Estimates for ideal, clean interfaces

{"formula": "tungsten monoboride (110) (α-MoB structure)–cobalt aluminide (110) interface", "xc": "ML-r²SCAN+rVV10", "remark": "this method has passed no lab check, and failed one on pairs that react", "work of separation W_sep [J m⁻²]": 3.92}
{"formula": "manganese antimonide (101̄0) deposited on silver sulfate (011)", "xc": "ML-r²SCAN+rVV10", "remark": "this method failed a lab check: work of separation", "work of separation W_sep [J m⁻²]": 0.99}
{"formula": "Ti₅Al₂C₃(0001) deposited on CaAg(001)", "xc": "ML-r²SCAN+rVV10", "work of separation W_sep [J m⁻²]": 2.2}
{"formula": "F-43m BeTe(100) on Fd-3m MgAl2O4(100)", "xc": "ML-r²SCAN+rVV10", "work of separation W_sep [J m⁻²]": 2.51}